Surrogate-model predictions

monoclinic HfO2, Nb_Hf substitutional defect and an interstitial F atom on neighbouring sites / ML-estimated HSE06 / charge-conserving binding energy for Nb_Hf(+1) + F_i(-1) → Nb_Hf–F_i(0): 0.35 eV